Q: What does ML-DD-RSH-CAM give for the In_Se defect in rhombohedral ordered Mg₀.₅Zn₀.₅Te₀.₅Se₀.₅ (R3m, rhombohedral) (remark: further charges may be stable)?
A: The (0/-) level relative to the valence band maximum is 1.85 eV.

Q: What does ML-DD-RSH-CAM give for Na vacancy in La3NaSiS7 (P63) (remark: further charges may be stable)?
A: The (0/-) level relative to the valence band maximum is 0.73 eV.

Q: What does ML-DFT-HSE06 give for the Cl_O defect in orthorhombic KNa₂O₁₅Si₆Y (Imma, orthorhombic) (remark: further charges may be stable)?
A: The (0/-) level relative to the valence band maximum is 5.28 eV.

Q: What does ML-r2SCAN with HSE06 band edges give for C on As's site in MgAs4 (P41212) (remark: further charges may be stable)?
A: The (0/-) level relative to the valence band maximum is 0.48 eV.

Q: What does ML-r2SCAN with HSE06 band edges give for the C_As defect in tetragonal beryllium tin arsenide BeSnAs₂ (I4̄2d, tetragonal) (remark: further charges may be stable)?
A: The (0/-) level relative to the valence band maximum is 0.01 eV.

Q: What does ML-r2SCAN with HSE06 band edges give for the Be_B defect in orthorhombic BO₂SeY (Cmc2₁, orthorhombic) (remark: further charges may be stable)?
A: The (0/-) level relative to the valence band maximum is 0.27 eV.

Q: What does ML-DFT-HSE06 give for the Cu_Sn defect in tetragonal mercury indium tin phosphide HgIn₂SnP₄ (I4̄2m, tetragonal) (remark: further charges may be stable)?
A: The (0/-) level relative to the valence band maximum is 0.34 eV.

Q: What does ML-DFT-HSE06 give for the V_S defect in hexagonal GeMoS₄ (P6̄m2, hexagonal) (remark: further charges may be stable)?
A: The (0/-) level relative to the valence band maximum is 0.83 eV.

Q: What does ML-DFT-HSE06 give for the V_W defect in rhombohedral calcium tungsten oxide Ca₃W₂O₉ (R3̄c, rhombohedral) (remark: further charges may be stable)?
A: The (0/-) level relative to the valence band maximum is 2.22 eV.

Q: What does ML-DFT-HSE06 give for Al on Sn's site in MgHgSn2As4 (I-4) (remark: further charges may be stable)?
A: The (0/-) level relative to the valence band maximum is 0.01 eV.

Task: estimate the ML-r2SCAN with HSE06 band edges result for the N_O defect in trigonal strontium calcium oxide SrCa₂O₃ (P3̄m1, trigonal) (remark: further charges may be stable).
Answer: (0/-) level relative to the valence band maximum 2.52 eV

Task: estimate the ML-DFT-HSE06 result for N on C's site in C7H5N4Tl (C2/c) (remark: further charges may be stable).
Answer: (0/-) level relative to the valence band maximum 2.02 eV

Q: What does ML-DFT-HSE06 give for Cu on Mg's site in Mg2Ge (Fm-3m) (remark: further charges may be stable)?
A: The (0/-) level relative to the valence band maximum is 0.01 eV.

Q: What does ML-r2SCAN+rVV10 with HSE06 band edges give for the V_Lu defect in rhombohedral lutetium copper sulfide LuCu₃S₃ (R3̄, rhombohedral) (remark: further charges may be stable)?
A: The (0/-) level relative to the valence band maximum is 0.05 eV.

Task: estimate the ML-r2SCAN with HSE06 band edges result for the V_As defect in orthorhombic AsNdS (Pnma, orthorhombic) (remark: further charges may be stable; 4f levels left out).
Answer: (0/-) level relative to the valence band maximum 0.14 eV

Q: What does ML-DD-RSH-CAM give for the N_S defect in monoclinic ordered CuGaTe₀.₅S₁.₅ (C2, monoclinic) (remark: further charges may be stable)?
A: The (0/-) level relative to the valence band maximum is 0.62 eV.